Estimates from a network trained on simulations for materials that may not exist (not simulated directly):

At the ML-r2SCAN+rVV10 level, the potassium gold sulfide KAuS in Cmcm shows an isotopically pure average lattice thermal conductivity at 300 K (r2SCAN, BTE) of 1.50 W/m·K. At the ML-DFT (r2SCAN) level, the scandium indium oxide ScIn₃O₆ in Ia-3 (300 K) shows a κ_lat without phonon-isotope scattering of 11.5 W/m·K. According to ML-DFT (r2SCAN), ZnCd₃Ge₆O₁₆ in P2₁3 has an isotopically pure average lattice thermal conductivity at 300 K (r2SCAN, BTE) of 3.8 W/m·K. According to ML-DFT (r2SCAN), Ra₂CuO₂F₂ in I4/mmm (300 K) has a κ_lat without phonon-isotope scattering of 3.6 W/m·K. At the ML-DFT (r2SCAN) level, the lithium scandium oxide LiScO₂ in R-3m (temperature: 300) shows an isotopically pure average lattice thermal conductivity at 300 K (r2SCAN, BTE) of 6.0 W/m·K. According to ML-r2SCAN+rVV10, BaAc₃Co₃NiC₈ in P4₁ (temperature: 300) has an isotopically pure average lattice thermal conductivity at 300 K (r2SCAN, BTE) of 3.4 W/m·K. According to ML-r2SCAN+rVV10, Cs₂Ga₂PdSn₂Te₉ in P4₂/mcm has an isotopically pure average lattice thermal conductivity at 300 K (r2SCAN, BTE) of 0.49 W/m·K. According to ML-r2SCAN+rVV10, Sr₃As₂P in P-62m (300 K) has a κ_lat without phonon-isotope scattering of 4.0 W/m·K. At the ML-DFT (r2SCAN) level, Na₂ZrPdSe₂S₃ in Pmc2₁ (300 K) shows a κ_lat without phonon-isotope scattering of 1.51 W/m·K. According to ML-r2SCAN+U, the calcium cobalt tungsten oxide Ca₂CoWO₆ in R3 (300 K) has a κ_lat without phonon-isotope scattering of 3.9 W/m·K. According to ML-DFT (r2SCAN), the barium gold oxide BaAu₂O₄ in I4₁/a (300 K) has a κ_lat without phonon-isotope scattering of 12.1 W/m·K. According to ML-r2SCAN+rVV10, Zn₂SbN₃ in Cmc2₁ has an isotopically pure average lattice thermal conductivity at 300 K (r2SCAN, BTE) of 40 W/m·K. At the ML-r2SCAN+rVV10 level, NaSbTe2 in Fd-3m (temperature: 300) shows an isotopically pure average lattice thermal conductivity at 300 K (r2SCAN, BTE) of 0.92 W/m·K. At the ML-DFT (r2SCAN) level, Ba₇YTiGaB₆O₂₁ in R-3 shows an isotopically pure average lattice thermal conductivity at 300 K (r2SCAN, BTE) of 1.96 W/m·K. At the ML-r2SCAN+rVV10 level, AgZn₂GaSe₂S₂ in Cm shows an isotopically pure average lattice thermal conductivity at 300 K (r2SCAN, BTE) of 2.04 W/m·K. According to ML-DFT (r2SCAN), LiMnCuSnTe4 in P-1 has an isotopically pure average lattice thermal conductivity at 300 K (r2SCAN, BTE) of 1.36 W/m·K.